Estimated by a model fitted to DFT

| crystal | symmetry | case | theory | result |
|---|---|---|---|---|
| monoclinic ordered Hf0.5Zr0.5O2 | #7 | complex of a substitutional N impurity at the O site and the Fe interstitial (N_O–Fe_i), an ordered alloy | ML-estimated hybrid DFT (HSE06) | pairing energy ((N_O–Fe_i)^{0} formed from N_O^{1-} + Fe_i^{1+}, > 0 is attractive) 0.53 eV |
| α-quartz SiO2 | #154 | complex of the K interstitial and an O self-interstitial (K_i–O_i) | estimated hybrid DFT (HSE06) | pairing energy ((K_i–O_i)^{1+} formed from K_i^{1+} + O_i^{0}, > 0 is attractive) 0.35 eV |
| GaN | - | complex of the C interstitial and the Li interstitial (C_i–Li_i) | estimated hybrid DFT (HSE06) | pairing energy (p-type limit, EF = Ev, > 0 is attractive) -0.61 eV |
| zinc-blende GaSb | F-43m | Be on Ga's site next to Na on Ga's site | estimated hybrid DFT (HSE06) | pairing energy (p-type limit, EF = Ev, > 0 is attractive) 0.3 eV |
| ZnO | - | complex of a substitutional C impurity at the O site and a Zn vacancy (C_O–V_Zn) | ML-estimated hybrid DFT (HSE06) | pairing energy ((C_O–V_Zn)^{5+} formed from C_O^{4+} + V_Zn^{1+}, > 0 is attractive) 6.03 eV |
| rhombohedral LaAlO3 | - | complex of a substitutional Si impurity at the La site and a substitutional Zr impurity at the Al site (Si_La–Zr_Al) | ML-hybrid DFT (HSE06) | pairing energy (neutral defects, > 0 is attractive) 1.55 eV |
| cubic ZnS | - | complex of a substitutional P impurity at the S site and a Zn-on-S antisite defect (P_S–Zn_S) | estimated hybrid DFT (HSE06) | pairing energy ((P_S–Zn_S)^{3+} formed from P_S^{1+} + Zn_S^{2+}, > 0 is attractive) 1.22 eV |
| zinc-blende SiGe | F-43m | N on Si's site next to interstitial O, an ordered alloy | surrogate hybrid DFT (HSE06) | pairing energy ((N_Si–O_i)^{1-} formed from N_Si^{1-} + O_i^{0}, > 0 is attractive) 0.79 eV |
| alpha-BeO | - | complex of a substitutional B impurity at the Be site and a substitutional La impurity at the Be site (B_Be–La_Be) | ML-estimated hybrid DFT (HSE06) | pairing energy ((B_Be–La_Be)^{2-} formed from B_Be^{1-} + La_Be^{1-}, > 0 is attractive) 3.08 eV |
| A-type La2O3 | - | complex of a substitutional Li impurity at the La site and a substitutional Zr impurity at the La site (Li_La–Zr_La) | estimated hybrid DFT (HSE06) | pairing energy (neutral defects, > 0 is attractive) 3.83 eV |
| c-BAs | - | complex of a substitutional Ga impurity at the As site and a substitutional Zr impurity at the B site (Ga_As–Zr_B) | ML-predicted hybrid DFT (HSE06) | pairing energy (EF = Ev + Eg/2, > 0 is attractive) 1.02 eV |
| zinc-blende GaAs | F-43m | Br on As's site next to In on Ga's site | estimated hybrid DFT (HSE06) | pairing energy ((Br_As–In_Ga)^{0} formed from Br_As^{0} + In_Ga^{0}, > 0 is attractive) 0.29 eV |
| beta-Ga2O3 | C2/m | Mg on Ga's site next to interstitial N | ML-predicted hybrid DFT (HSE06) | pairing energy ((Mg_Ga–N_i)^{1+} formed from Mg_Ga^{1-} + N_i^{2+}, > 0 is attractive) 1.27 eV |
| Si | - | complex of Co at a substitutional site and a Si self-interstitial (Co_Si–Si_i) | estimated hybrid DFT (HSE06) | pairing energy ((Co_Si–Si_i)^{1+} formed from Co_Si^{0} + Si_i^{1+}, > 0 is attractive) 2.4 eV |
| β-Si3N4 | #176 | complex of a substitutional Ga impurity at the Si site and the O interstitial (Ga_Si–O_i) | ML-hybrid DFT (HSE06) | pairing energy (neutral defects, > 0 is attractive) 0.49 eV |
| MgO | - | complex of a substitutional Ca impurity at the Mg site and the Cr interstitial (Ca_Mg–Cr_i) | ML-estimated hybrid DFT (HSE06) | pairing energy ((Ca_Mg–Cr_i)^{0} formed from Ca_Mg^{0} + Cr_i^{0}, > 0 is attractive) 0.23 eV |
| monoclinic InGaZnO4 | #10 | complex of a substitutional Sc impurity at the In site and the F interstitial (Sc_In–F_i), an ordered alloy | ML-hybrid DFT (HSE06) | pairing energy ((Sc_In–F_i)^{1+} formed from Sc_In^{0} + F_i^{1+}, > 0 is attractive) 0.38 eV |
| cubic Sc2O3 | Ia-3 | F on O's site next to Na on Sc's site | surrogate hybrid DFT (HSE06) | pairing energy ((F_O–Na_Sc)^{1+} formed from F_O^{1+} + Na_Sc^{0}, > 0 is attractive) 0.58 eV |
| cubic diamond (C) | - | complex of Si at a substitutional site and a C self-interstitial (Si_C–C_i) | surrogate hybrid DFT (HSE06) | pairing energy ((Si_C–C_i)^{0} formed from Si_C^{0} + C_i^{0}, > 0 is attractive) 1.21 eV |
| hexagonal BN | - | complex of a substitutional La impurity at the B site and the Be interstitial (La_B–Be_i) | surrogate hybrid DFT (HSE06) | pairing energy ((La_B–Be_i)^{0} formed from La_B^{0} + Be_i^{0}, > 0 is attractive) 1.45 eV |
| alpha-SnO | - | complex of a substitutional F impurity at the O site and a substitutional Mg impurity at the Sn site (F_O–Mg_Sn) | ML-predicted hybrid DFT (HSE06) | pairing energy ((F_O–Mg_Sn)^{1+} formed from F_O^{1+} + Mg_Sn^{0}, > 0 is attractive) 0.22 eV |
| tetragonal HfSiO4 | #141 | complex of a substitutional B impurity at the Si site and a substitutional Nb impurity at the Hf site (B_Si–Nb_Hf) | ML-predicted hybrid DFT (HSE06) | pairing energy ((B_Si–Nb_Hf)^{0} formed from B_Si^{1-} + Nb_Hf^{1+}, > 0 is attractive) 0.63 eV |
| monoclinic HfO2 | - | complex of a substitutional Ag impurity at the Hf site and the Li interstitial (Ag_Hf–Li_i) | estimated hybrid DFT (HSE06) | pairing energy ((Ag_Hf–Li_i)^{2-} formed from Ag_Hf^{3-} + Li_i^{1+}, > 0 is attractive) 1.61 eV |
| rutile GeO2 | #136 | complex of a substitutional Na impurity at the Ge site and a substitutional Na impurity at the Ge site (Na_Ge–Na_Ge) | surrogate hybrid DFT (HSE06) | pairing energy ((Na_Ge–Na_Ge)^{2+} formed from Na_Ge^{1+} + Na_Ge^{1+}, > 0 is attractive) 2.1 eV |